Properties predicted by machine learning for known or invented materials (not first-principles results):

[ML-r²SCAN+rVV10] Al(111)/Si2N2O(110) (sinoite structure) (remark: this method failed a lab check): work of separation W_sep = 1.65 J/m2
[ML-HSE06] Lu3GaC (space group Pm-3m): predicted E_gap = 0.00 eV
[ML-r²SCAN+rVV10 with HSE06 band edges] Pb(110) contact to 1L-MoSSe (Se side down) (remark: this method failed a lab check): n-type Schottky barrier height = 0.55 eV
[ML-r²SCAN] CrInPd14 (space group P4/mmm): predicted E_gap = 0.00 eV
[ML-r²SCAN+rVV10 with HSE06 band edges] hexagonal Zn(0001)/tetragonal AgIn5Se8(001) Schottky contact (remark: this method failed a lab check): n-type Schottky barrier height = -0.25 eV
[ML-r²SCAN+rVV10] amorphous Ni61Ba22Si17 oxide (remark: a learned potential made the glass): tensile modulus = 62 GPa
[ML-r²SCAN] Cu7FeRhTaZn13 (space group I4/mmm): intraband plasma frequency = 3.59 eV
[ML-r²SCAN] orthorhombic Nd2O5Ti (remark: 4f levels left out): predicted E_gap = 3.96 eV
[ML-r²SCAN] Cd4In4Ir3Pt6Sr2(20-1) (space group C2): surface energy γ = 1.12 J/m2
[ML-r²SCAN+rVV10] orthorhombic CaSc2O4(001)/tetragonal AlInAs2(100) [zincblende (110)] interface (remark: this method failed a lab check): work of separation W_sep = 1.07 J/m2
[ML-r²SCAN+rVV10] Sr3GeO4(O2) (space group Cmc21): effective mass (holes) = 3.8 m_e
[ML-r²SCAN+rVV10] Ag(111) contact to 1L-ZrS2: rigid work of separation = 0.85 J/m2